- HfZr2Ta4SeS2 [P63/mmc], (11-20) surface: ML-r2SCAN WF 3.77 eV
- TiTc2Te(331) [Fm-3m]: ML-r2SCAN+D4 WF 4.10 eV
- Ca3Ga4As4 [Pmmm], (010) surface: ML-r2SCAN WF 3.51 eV
- V4Ge2C(010) [Pm]: ML-r2SCAN WF 4.25 eV
- Th3AlN(130) [Cmcm]: ML-r2SCAN+rVV10 WF 3.29 eV
- VTiC [P4/nmm], (110) surface: ML-r2SCAN WF 4.17 eV
- Sc2TiN3(10-12) [P-3m1]: ML-r2SCAN WF 2.43 eV
- Sc3PbB(100) [Pm-3m]: ML-r2SCAN WF 3.48 eV
- dimolybdenum nitride(10-10) [P63/mmc]: ML-r2SCAN WF 4.67 eV
- MnRhGe(101) [Pnma]: ML-r2SCAN WF 4.35 eV
- Bi5Sb5Pd6Ru2Rh2(110) [P42/nnm]: ML-PBEsol WF 4.45 eV
- Mn2NiPd6 [Fmmm], (010) surface: ML-r2SCAN WF 4.74 eV